Machine-learning estimates, not calculations

ML-estimated r²SCAN+rVV10 gives the TiAl(001)/Ir3Si(001) interface a work of interfacial separation of 6.48 J m⁻².

ML-estimated r²SCAN+rVV10 gives Cmcm TiSi2(001) on Cmce Bi2TeO6(110) (remark: this method failed a lab check: work of separation) a work of interfacial separation of 2.48 J m⁻².

ML-estimated r²SCAN+rVV10 predicts that Pm-3n Nb3Sn(100) on Fm-3m PtIn2(111) has a work of interfacial separation of 2.59 J m⁻².

ML-estimated r²SCAN+rVV10 gives Fm-3m Co(111) on Fm-3m Pd(111) a work of interfacial separation of 3.93 J m⁻².

ML-estimated r²SCAN+rVV10 predicts that the PrPt2(100)/LaPb3(100) interface has a work of interfacial separation of 2.16 J m⁻².

ML-estimated r²SCAN+rVV10 gives the cubic TaN(100)/CuAu(110) interface a work of interfacial separation of 2.31 J m⁻².

ML-estimated r²SCAN+rVV10 predicts that the ThP(100)/NbAs(001) interface has a work of interfacial separation of 2.83 J m⁻².

ML-estimated r²SCAN+rVV10 predicts that I4/mcm Ta2Ni(110) on P63/mmc Mg(10-10) has a work of interfacial separation of 2.94 J m⁻².